Estimates for ideal, clean interfaces

{"formula": "PbS (100) covered by SnO₂ (100)", "xc": "estimated r2SCAN+rVV10", "ideal work of separation [J/m^2]": 0.4}